These calculated values have been blurred a little, so none is exact.

With approximate r²SCAN, the substitutional impurity energy in the bulk of the germanium, referenced to the principal interfacial site for Bi substituting for Ge or Si at the interface between Si0.5Ge0.5 and the Ge(001) substrate (1.55×10¹⁴ per cm²) (remark: the alloy is an ordered stand-in) is 0.1 eV.
Going by approximate HSE06 + spin-orbit coupling, the barrier height for electrons going from the first layer to the second layer for the CdMgTe (50% Cd)/CdS0.1875Se0.3125Te0.5 heterojunction, strained to CdSe0.4375Te0.5625 (001) should be -1.02 eV.
If you need the binding energy E_b (neutral defects, positive if bound) for the Zn–O complex (Zn(In)–O(P)) in InP, approximate HSE gives about 2.3 eV.
Turning to the Be–B complex (Be(Si)–B(C)) in 4H-SiC (remark: B_C–Be_Si can rearrange into a lower defect), the approximate r²SCAN lowest energy found at a separation of 3.61 Å relative to the nearest-neighbor pair (charge state -3) amounts to about -0.66 eV.
Modelling the vacancy–Si complex (V(Al)–Si(Al)) in rhombohedral AlLaO3 (R-3c, rhombohedral) (remark: the host may rearrange around Si_Al–v_Al(+1)) with approximate PBE0, one finds that the binding energy E_b (Si(Al)^{+1} + V(Al)^{0} → (Si(Al)-V(Al))^{+1}, positive if bound) is 0.66 eV.
Checked the approximate r²SCAN E_m along [0 0 1] for Br hopping between interstitial positions in rutile GeO2 (charge state +1) and got about 1.12 eV.
The table lists the approximate HSE interfacial segregation energy relative to bulk AlN for Cu_i at the AlN/GaN(0001) heterointerface (2.85×10¹⁴ per cm²) as -0.54 eV.
The approximate r²SCAN+rVV10 with HSE06 band edges functional places the barrier height for holes going from the film to the substrate for Fm-3m Rb2PbCl6(100) on P-1 HfZrO4(001) [baddeleyite (001)] at about -0.09 eV.
In this work, the barrier height for electrons going from the bottom layer to the top layer for the BiOCl/GaS vdW heterojunction at the approximate r²SCAN+rVV10 with HSE06 band edges level is -1.4 eV.
The entry for the CdSe/ZnTe heterojunction, strained to CdSe (001) records the approximate HSE06 + spin-orbit coupling barrier height for electrons going from the first layer to the second layer as 1.34 eV.
If approximate HSE06 + spin-orbit coupling is used for B substituting for Si in plane 4 (site 1, 4 Si neighbors) at the a-Ni0.50Si0.50/Si interface, sample 4, the resulting electron SBH shift is 0.5 eV.
For a system consisting of the Ga–B complex (Ga(Si)–B(Si)) in quartz (SiO2) (P3_221, trigonal) (remark: the host may rearrange around B_Si–Ga_Si(0)), the approximate HSE binding energy E_b (neutral defects, positive if bound) is about 0.65 eV.
With the approximate HSE functional, the E_mig for 3D diffusion for F migration by the interstitial mechanism in C (Fd-3m, diamond-cubic, charge +1) (remark: The program warned of excitonic_instability at the lowest form or on the highest hop, so an electronic state may not be the lowest; At the highest saddle the closed shell isn't the lowest electronic state; If the spin changes on the way, to 2 unpaired electrons, the barrier in HSE06 could be as low as 4.49 eV) works out to about 4.24 eV.
For the interface of Si0.75Ge0.25 on Si(001) (remark: the alloy is an ordered stand-in), we find the approximate HSE barrier height for electrons going from Si to Si0.75Ge0.25 to be about -0.02 eV.
[approximate r²SCAN] The ε(−2/−1) − E_v for the O–Mg complex (O(As)–Mg(Ga)) in GaAs is about 1.09 eV.
The upper-bound estimate of the three-dimensional migration energy barrier for Ga hopping between interstitial positions in ordered ferroelectric Hf0.5Zr0.5O2 (charge state +1), according to approximate r²SCAN, is 1.78 eV.
